Mg(0001) on a fluorite-structured SrF2(111) substrate was studied in ML-r²SCAN+rVV10 with HSE06 band edges, where its Schottky barrier Φn equals 2.1 eV.

Within ML-r²SCAN+rVV10 with HSE06 band edges, Bi(0001) on YF3(001) (β-YF3 structure) is found to have a Schottky barrier Φn of 4.4 eV.

Within ML-r²SCAN+rVV10 with HSE06 band edges, CuZn(110) on a paratellurite-structured TeO2(100) substrate is found to have a Schottky barrier Φn of 1.7 eV.

Within ML-r²SCAN+rVV10 with HSE06 band edges, Al(001) on SrO(001) (rock salt structure) is found to have a Schottky barrier Φn of 1.4 eV.

Within ML-r²SCAN+rVV10 with HSE06 band edges, Al(001) on a scheelite-structured PbWO4(101) substrate is found to have a Schottky barrier Φn of 1.4 eV.

Within ML-r²SCAN+rVV10 with HSE06 band edges, CuZn(110) on a rhombohedral trifluoride-structured AlF3(11−20) substrate is found to have a Schottky barrier Φn of 1.7 eV.

Within ML-r²SCAN+rVV10 with HSE06 band edges, Ta(110) on a wurtzite-structured GaN(11−20) substrate is found to have a Schottky barrier Φn of 0.9 eV.

Within ML-r²SCAN+rVV10 with HSE06 band edges, Zn(0001) on NaF(001) (rock salt structure) is found to have a Schottky barrier Φn of 3.7 eV.